# Machine-learning estimates for known or invented materials (not calculations)

[ML-r²SCAN shifted to the HSE06 gap] Zn4S(AsS4)2 (space group P21/c): direct absorption onset at α = 1 μm⁻¹ = 3.06 eV
[ML-r²SCAN+U] SrIr2F8 (space group C2/m): bulk modulus (K) = 51 GPa
[ML-r²SCAN] ZnAg2Te6Pd10Pt (space group Pm-3): reflectance at a wavelength of 450 nm = 48.4 %
[ML-r²SCAN] Ca6AgAl (space group I4/mmm): imaginary part of the dielectric constant at a wavelength of 633 nm = 4.6
[ML-r²SCAN] BaSrPd2In2 (space group P-3m1): mean imaginary part of the interband dielectric function from 800 to 2500 nm = 25.4
[ML-r²SCAN] NaTaO3 (space group Pnma): effective longitudinal optical phonon frequency = 80.2 meV
[ML-r²SCAN+U] Ta5(RuO4)4 (space group P-1): gap to the next-higher conduction band in the same spin channel = 0.15 eV
[ML-r²SCAN] CaNi2SiP (space group P4/nmm): real part of the dielectric constant at a wavelength of 633 nm = -4.6
[ML-r²SCAN+rVV10] Fr2RbOF (space group Cmcm): hole effective mass along c = 2.18 mₑ
[ML-r²SCAN+rVV10] CsPrZnTe3 (space group Cmcm): vibrational Helmholtz free energy at 100 K = 6.6 meV/atom
[ML-r²SCAN+U] BaSrRa4V4O16 (space group I-4c2): hole effective mass along c = 7.2 mₑ
[ML-r²SCAN] Ag5Au2Zn5 (space group C2/m): total DOS at the Fermi energy = 0.252 per eV per atom